Within ML-r²SCAN, amorphous SiO2/HfO2 with an oxide layer of 50% Lu and 50% Yb (remark: a learned potential made the glass; this method failed a lab check; the HfO2 is largely crystalline) is found to have a threshold voltage shift ΔV_th of -0.262 V.
the junction between PbTiO₃ and KNb₀.₅Ta₀.₅O₃ on BaZr₀.₅Ti₀.₅O₃(001) was studied in an ML model of a dielectric-dependent hybrid+SOC (remark: this method failed a lab check), where its barrier height for holes going from PbTiO₃ to KTa₀.₅Nb₀.₅O₃ equals 0.84 eV.
Within ML-r²SCAN+rVV10, monoclinic K₂LaCl₈ (#12) is found to have an effective mass of holes of 5.5 m_e.
Within ML-r²SCAN, amorphous Sr67Si32B1 oxide (remark: a learned potential made the glass) is found to have an ε_s of 11.1.
monoclinic NaHoV₄O₁₂ (#14) was studied in ML-r²SCAN, where its electron effective mass m* equals 7.9 m_e.
A V_F⁰ center in hexagonal CaMgF₄ (#179) (under fluorine-rich conditions) was studied in ML-r²SCAN, where its energy of formation equals 6.94 eV.
Within ML-r²SCAN with HSE06 band edges, Mn on O's site in Fr2Hf(BO3)2 (R-3m) (remark: further charges may be stable) is found to have a donor level (+/0) above E_v of 2.86 eV.
The Rb–In antisite pair in tetragonal RbInPo₂ (#140) (charge: 0) was studied in ML-r²SCAN, where its E_f (close antisite pair) equals 2.78 eV.
A N_Se center in monoclinic BaAsSe₃ (#14) (under the most favorable growth conditions for the defect) was studied in ML-r²SCAN+rVV10 with HSE06 band edges (remark: further charges may be stable), where its defect formation enthalpy with the Fermi energy at midgap equals 3.33 eV.
The (101̄0) surface of hexagonal PrPtIn (#189) was studied in ML-r²SCAN, where its work function equals 3.10 eV.
Within ML-r²SCAN+rVV10, C2/m CuAl(11-2) on Fd-3m C(111), fit 3 (remark: this method failed a lab check) is found to have a separation work of 4.76 J m-2.
Within ML-r²SCAN, the (311) surface of orthorhombic La₂NdAl₂InO₉ (#64) is found to have a specific surface energy of 1.46 J m-2.
amorphous Fe79P21 oxide was studied in ML-r²SCAN+rVV10 (remark: a learned potential made the glass), where its density ρ equals 4.28 g/cm^3.
Within ML-r²SCAN, the (31̄2̄1) surface of rhombohedral Ag₆MgF₈ (#148) (from the bulk band edges) is found to have an ionization energy of 6.38 eV.
Within ML-r²SCAN+rVV10, triclinic MoH₅C₉O₃F₃ (#1) is found to have an effective mass of holes of 15.3 m_e.
Within ML-r²SCAN, the (023) surface of monoclinic V₈O₃N (#10) is found to have a work function of 3.77 eV.